Estimated by a model fitted to DFT

With estimated r²SCAN+rVV10, we obtain for RuAl (110) (Pm-3m) deposited on Ga2O3 (0001) (R-3c) (remark: this method failed a lab check: work of separation) a work of separation of 1.7 J/m².
With estimated r²SCAN+rVV10, we obtain for Im-3m Mo(100) on I4/mmm HfH2(101) a work of separation of 3.58 J/m².
With estimated r²SCAN+rVV10, we obtain for MgTe (10-10) (P63mc) deposited on Ba2ZnN2 (101) (I4/mmm) a work of separation of 0.59 J/m².
With estimated r²SCAN+rVV10, we obtain for SnO2 (101) (P42/mnm) deposited on AgInSe2 (101) (I-42d) a work of separation of 0.79 J/m².
With estimated r²SCAN+rVV10, we obtain for Cr5B3 (112) (I4/mcm) deposited on CrO2 (110) (P42/mnm) a work of separation of 3.39 J/m².
Calculations on FeB (210) (Pnma) deposited on AuBr (001) (P42/ncm) with estimated r²SCAN+rVV10 (remark: this method failed a lab check: work of separation) yield a work of separation of 0.41 J/m².
With estimated r²SCAN+rVV10, we obtain for Pt (100) (Fm-3m) deposited on GeTe (110) (Fm-3m) (remark: this method failed a lab check: work of separation) a work of separation of 2.71 J/m².
With estimated r²SCAN+rVV10, we obtain for NaYS2 (10-14) (R-3m) deposited on CoCr2O4 (110) (Fd-3m) a work of separation of 1.3 J/m².
With estimated r²SCAN+rVV10, we obtain for R-3m HgIn(01-12) on P21/m V2O5(001) (remark: this method failed a lab check: work of separation) a work of separation of 0.91 J/m².
Calculations on Pb(111) on Si-ended Mo5Si3(110) (W5Si3 structure) with estimated r²SCAN+rVV10 (remark: this method has passed no lab check, and failed one on pairs that react) yield a work of separation of 1.18 J/m².
With estimated r²SCAN+rVV10, we obtain for Zr3Al3C5 (0001) (P63/mmc) deposited on Nb (110) (Im-3m) a work of separation of 3.14 J/m².
Calculations on TaNi3 (010) (Pmmn) deposited on InSb (110) (F-43m) with estimated r²SCAN+rVV10 (remark: this method failed a lab check: work of separation) yield a work of separation of 2.72 J/m².
Calculations on PdCoO2 (01-12) (R-3m) deposited on NaLuS2 (0001) (R-3m) with estimated r²SCAN+rVV10 (remark: this method failed a lab check: work of separation) yield a work of separation of 0.59 J/m².
Calculations on MoB2 (10-11) (R-3m) deposited on LaNbO4 (010) (C2/c) with estimated r²SCAN+rVV10 (remark: this method failed a lab check: work of separation) yield a work of separation of 1.42 J/m².
With estimated r²SCAN+rVV10, we obtain for TiC (100) (Fm-3m) deposited on ZnSe (100) (F-43m) (remark: this method failed a lab check: work of separation) a work of separation of 0.75 J/m².
Calculations on Ti3AlN (110) (Pm-3m) deposited on Sr2Nb2O7 (010) (Cmc21) with estimated r²SCAN+rVV10 (remark: this method failed a lab check: work of separation) yield a work of separation of 3.33 J/m².
With estimated r²SCAN+rVV10, we obtain for Ga2AsP (100) (P-4m2) [zincblende (110)] deposited on KBr (100) (Fm-3m) a work of separation of 0.24 J/m².
Calculations on Fm-3m ThN(100) on Pbam Ru5Si3(100) with estimated r²SCAN+rVV10 yield a work of separation of 3.54 J/m².
With estimated r²SCAN+rVV10, we obtain for TaB2 (0001) (P6/mmm) deposited on B6As (0001) (R-3m) (remark: this method failed a lab check: work of separation) a work of separation of 4.79 J/m².
With estimated r²SCAN+rVV10, we obtain for K (110) (Im-3m) deposited on Mo3Te4 (10-11) (R-3) a work of separation of 1.17 J/m².
With estimated r²SCAN+rVV10, we obtain for Pna21 MgSiN2(010) on R-3m Sb2Te3(0001) a work of separation of 0.4 J/m².
Calculations on P63/mmc Zr(0001) on Immm V3B4(112) with estimated r²SCAN+rVV10 yield a work of separation of 4.46 J/m².
With estimated r²SCAN+rVV10, we obtain for I4/mcm Nb5Ge3(110) on R-3m B(01-12) (remark: this method failed a lab check: work of separation) a work of separation of 4.16 J/m².
Calculations on Be (10-10) (P63/mmc) deposited on MnPt (110) (P4/mmm) with estimated r²SCAN+rVV10 yield a work of separation of 3.88 J/m².